Machine-learning estimates, not calculations

estimated HSE06 gives the 0 state of Ti(i) in GaN [P63mc] (wurtzite) an energy barrier for diffusion (excluding formation) of 1.9 eV.

ML-r2SCAN predicts that As_O + V_O complex in charge state -1 in ZrO2 [P21/c] (monoclinic) has a migration enthalpy of 2.9 eV.

ML-estimated r2SCAN gives Ni_B with a neighbouring V_B [+1] in BAs (zinc-blende) a long-range migration barrier of 3.26 eV.

surrogate r2SCAN predicts that the +3 state of the Ta interstitial in GaSb [F-43m] (zinc-blende) has a rate-limiting migration barrier of 1.56 eV.